Estimates, from a fitted model

For each compound: ML-estimated band gap [eV]; ML-estimated highest zone-center phonon frequency [meV]; ML-estimated atomic volume [Å³]
Bi2In2Al2S9 [Pbam] is 1.7, 57.5, 23.3
Cd<sub>2</sub>CoO<sub>3</sub> is 1.9, 58.3, 11.88
ZnHg<sub>3</sub>(OBr<sub>2</sub>)<sub>2</sub> is 2.5, 76.4, 25.6
NaTm(Te2O5)2 is 3.9, 99.0, 15.97
K<sub>3</sub>Zn<sub>2</sub>NO<sub>5</sub> is 3.1, 134, 16.50
B<sub>0.7</sub>In<sub>0.3</sub>As is 1.3, 83.4, 17.16
Ag<sub>0.5</sub>K<sub>1.5</sub>CdSiTe<sub>4</sub> is 1.7, 46.5, 32.8
Tl<sub>2</sub>RuO<sub>3</sub> is 1.0, 76.9, 17.29
Ba<sub>3</sub>Gd<sub>2</sub>(AsS<sub>4</sub>)<sub>4</sub> is 2.6, 55.8, 25.7
Cs<sub>1.8</sub>Rb<sub>0.2</sub>KBiCl<sub>6</sub> is 3.3, 33.1, 34.6
Sb<sub>2</sub>BiHg<sub>3</sub>Cl<sub>3</sub> is 1.4, 26.4, 28.0
Be<sub>2</sub>HgCl<sub>6</sub> is 4.7, 82.6, 24.7
MnZn<sub>4</sub>Se<sub>2</sub>S<sub>4</sub> is 2.7, 42.8, 21.3
Al2Ag2Te3S is 2.3, 49.0, 27.1
Rb<sub>2</sub>Cu<sub>3</sub>I<sub>8</sub> is 1.8, 21.6, 37.1
La<sub>3</sub>Si<sub>5.97</sub>Sn<sub>0.03</sub>N<sub>11</sub> is 4.1, 135, 12.54
Al<sub>0.5</sub>In<sub>0.5</sub>N is 2.9, 92.4, 12.63
CsKMoO<sub>4</sub> [F-43m, #216] is 4.6, 112, 20.7
Ag<sub>2</sub>Zn<sub>3</sub>(GeSe<sub>4</sub>)<sub>2</sub> is 1.7, 34.9, 24.0
Hf<sub>24</sub>Sb<sub>3</sub>H<sub>66</sub>I<sub>17</sub>N<sub>6</sub>O<sub>3</sub> is 1.7, 268, 15.77
Te<sub>3</sub>S<sub>1.2</sub>Br<sub>0.8</sub>O<sub>11</sub> [P2<sub>1</sub>/c, #14] is 3.3, 137, 15.25
Si<sub>3</sub>NaGaSe<sub>8</sub> is 2.8, 61.5, 25.7
FeCdS<sub>2</sub> [F-43m, #216] is 1.6, 40.9, 21.8
GaSb<sub>2</sub>I<sub>9</sub> is 2.1, 27.1, 42.8